ML-r²SCAN+rVV10 predicts that monolayer Sb2Te3 on As(0001) has a Wad (unrelaxed) of 0.29 J m-2.